Machine-learning estimates, not calculations

When BiTi₈O₇(010) (Cmmm) deposited on RbAgO(101) (I4/mmm) is calculated with ML-predicted r2SCAN+rVV10 (remark: this method failed a lab check: work of separation), the work per unit area to separate the interface into two free surfaces is 1.06 J/m2.
We ran ML-predicted r2SCAN+rVV10 on Pm-3n Nb3Sn(110) on P2/c InNbO4(110) (remark: this method failed a lab check: work of separation) and found that its work per unit area to separate the interface into two free surfaces is 2.9 J/m2.
When Zr₅Te₄(110) (I4/m) deposited on ZrMo₂(100) (Fd-3m) is calculated with ML-predicted r2SCAN+rVV10, the work per unit area to separate the interface into two free surfaces is 2.17 J/m2.
We ran ML-predicted r2SCAN+rVV10 on WSi₂(110) (I4/mmm) deposited on Tm(0001) (P6₃/mmc) and found that its work per unit area to separate the interface into two free surfaces is 3.75 J/m2.
When Pt(111) on LaB6(111) (calcium hexaboride structure) is calculated with ML-predicted r2SCAN+rVV10 (remark: this method has passed no lab check, and failed one on pairs that react), the reversible work per unit area to separate the interface into two free surfaces is 3.28 J/m2.
When SiC(100) (F-43m) deposited on GeS(100) (Pnma) is calculated with ML-predicted r2SCAN+rVV10, the work per unit area to separate the interface into two free surfaces is 3.32 J/m2.
We ran ML-predicted r2SCAN+rVV10 on TaN(10-10) (P-6m2) deposited on SrF₂(110) (Fm-3m) (remark: this method failed a lab check: work of separation) and found that its work per unit area to separate the interface into two free surfaces is 0.51 J/m2.
When RuS₂(100) (Pa-3) deposited on ZrO₂(001) (P4₂/nmc) is calculated with ML-predicted r2SCAN+rVV10, the work per unit area to separate the interface into two free surfaces is 0.83 J/m2.
We ran ML-predicted r2SCAN+rVV10 on CuAu(101) on SrSnO3(001) (orthorhombic perovskite structure) (remark: this method failed a lab check: a work of adhesion's change between two substrates) and found that its reversible work per unit area to separate the interface into two free surfaces is 1.26 J/m2.
When Ni₅Ge₃(110) (C2) deposited on InBr(010) (Cmcm) is calculated with ML-predicted r2SCAN+rVV10 (remark: this method failed a lab check: work of separation), the work per unit area to separate the interface into two free surfaces is 1.14 J/m2.
When Ta₂Te₃(20-1) (C2/m) deposited on Nb₃Si(100) (P4₂/n) is calculated with ML-predicted r2SCAN+rVV10, the work per unit area to separate the interface into two free surfaces is 1.47 J/m2.
When Ag(111) (Fm-3m) deposited on CsPbBr₃(100) (Pm-3m) is calculated with ML-predicted r2SCAN+rVV10 (remark: this method failed a lab check: work of separation), the work per unit area to separate the interface into two free surfaces is 0.59 J/m2.